Approximate values from a learned model for materials that may not exist (not simulated directly).

According to ML-r2SCAN, LaFeCoC2 (lanthanum iron cobalt carbide) (I-4m2, No. 119) has a bulk modulus of 174 GPa.
At the ML-r²SCAN+rVV10 level, C10H8V2O7P2Sn3 (P-1, No. 2) shows a bulk modulus of 16.5 GPa.
According to ML-r2SCAN, the Mg-Ti-Zn compound Mg13Ti3Zn12 (P4/mmm, No. 123) has a bulk modulus of 62 GPa.
According to ML-r2SCAN, Zn4PdO6 (zinc palladium oxide) (R-3c, No. 167) has a bulk modulus of 167 GPa.
At the ML-r2SCAN level, the Mn-Pt compound Mn3Pt (Cmcm, No. 63) shows a bulk modulus of 120 GPa.
At the ML-r2SCAN level, As3Cr4S5 (R3, No. 146) shows a bulk modulus of 92 GPa.
According to ML-r2SCAN, La2Rh2Si (lanthanum rhodium silicide) (C2/c, No. 15) has a bulk modulus of 94 GPa.
At the ML-r2SCAN level, Y2InPt4V3 (P-4m2) shows a bulk modulus of 140 GPa.